Estimates from a network trained on simulations for real and hypothetical materials (not calculations)

Formula; Theory; Remark; CBO (second layer − the first layer) [eV]
In0.375Ga0.625P/AlAs on Ge(110); ML-HSE06 with spin–orbit coupling; this method failed a lab check; -0.09
In₀.₇₅Ga₀.₂₅Sb/Hg₀.₃₇₅Cd₀.₆₂₅Te on a (110) CdTe substrate; ML-HSE06 with spin–orbit coupling; this method failed a lab check; 0.16
InAs₀.₆₈₇₅P₀.₃₁₂₅/In₀.₄₃₇₅Al₀.₅₆₂₅As on a (001) GaSb substrate; ML-HSE06 with spin–orbit coupling; this method failed a lab check; 0.55
In₀.₂₅Al₀.₇₅As₀.₄₃₇₅P₀.₅₆₂₅/In₀.₃₁₂₅Al₀.₆₈₇₅P on a (001) GaAs substrate; ML-HSE06 with spin–orbit coupling; this method failed a lab check; -0.10
MgS/Mg₀.₀₆₂₅Zn₀.₉₃₇₅O on a (0001) Mg₀.₃₇₅Zn₀.₆₂₅O substrate; ML-HSE06 with spin–orbit coupling; this method failed a lab check; -1.15
In₀.₇₅Al₀.₂₅As/AlSb on a (110) GaSb substrate; ML-HSE06 with spin–orbit coupling; this method failed a lab check; 1.19
In0.1875Al0.8125N/Al0.5625Ga0.4375N on AlN(10−10); ML-HSE06 with spin–orbit coupling; this method failed a lab check; 0.45
Al0.125Ga0.875As/AlAs0.3125P0.6875 on GaP(110); ML-HSE06 with spin–orbit coupling; this method failed a lab check; -0.37
Ge/Si₀.₅Ge₀.₅ on a (110) GaAs substrate; ML-HSE06 with spin–orbit coupling; this method failed a lab check; -0.13
In₀.₀₆₂₅Al₀.₉₃₇₅As₀.₀₆₂₅P₀.₉₃₇₅/GaP₀.₅₆₂₅Sb₀.₄₃₇₅ on a (001) GaAs substrate; ML-HSE06 with spin–orbit coupling; this method failed a lab check; 0.61
ZnS₀.₆₈₇₅Te₀.₃₁₂₅/Hg₀.₃₁₂₅Zn₀.₆₈₇₅S₀.₉₃₇₅Se₀.₀₆₂₅ on a (110) Ge substrate; ML-HSE06 with spin–orbit coupling; this method failed a lab check; -0.70
In₀.₅Al₀.₅As/AlAs on a (001) InP substrate; ML-HSE06 with spin–orbit coupling; this method failed a lab check; 0.09
GaN/In₀.₃₇₅Ga₀.₆₂₅N on a (0001) In₀.₂₅Ga₀.₇₅N substrate; ML-HSE06 with spin–orbit coupling; this method failed a lab check; -0.78
In₀.₂₅Ga₀.₇₅As₀.₁₈₇₅Sb₀.₈₁₂₅/Hg₀.₂₅Cd₀.₇₅S₀.₁₂₅Se₀.₈₇₅ on a (001) GaSb substrate; ML-HSE06 with spin–orbit coupling; this method failed a lab check; -0.54
In0.5Al0.5As0.3125Sb0.6875/Al0.9375Ga0.0625P on In0.875Ga0.125As(001); ML-HSE06 with spin–orbit coupling; this method failed a lab check; -0.61
Zn₀.₅Cd₀.₅S/Al₀.₈₁₂₅Ga₀.₁₈₇₅As₀.₇₅Sb₀.₂₅ on a (110) Ge₀.₉₆₈₇₅Sn₀.₀₃₁₂₅ substrate; ML-HSE06 with spin–orbit coupling; this method failed a lab check; 0.51